formula & symmetry & system & theory & result \\
\hline
orthorhombic PbSrSe3 & Pnma & - & ML-r2SCAN+rVV10 & vm 2.0 km s⁻¹ \\
tetragonal NiRh2Mg3 & P4/mmm & - & ML-DFT-r2SCAN & C11 182 GPa \\
tetragonal CrRuIr6 & P4/mmm & - & ML-DFT-r2SCAN & maximum plasma energy ħω_p 7.0 eV \\
trigonal Ta9Al8Zn16Mo2C & P3m1 & - & ML-DFT-r2SCAN & percentage of solar radiation absorbed by an opaque slab 44 % \\
orthorhombic Ba2Mn6CoO14 & P212121 & - & ML-r2SCAN+U & vibrational free energy at 200 K 60 meV atom⁻¹ \\
cubic CaSnO3 & Pm-3m & (210) surface plane, from the bulk band edges & ML-DFT-r2SCAN & E_vac − E_CBM 3.0 eV \\
tetragonal YPt2ZnZr & I-4m2 & - & ML-DFT-r2SCAN & theoretical density 11 g cm⁻³ \\
ScBi2O4Br & P4/mmm & - & ML-DFT-r2SCAN & average phonon frequency 269 cm^-1 \\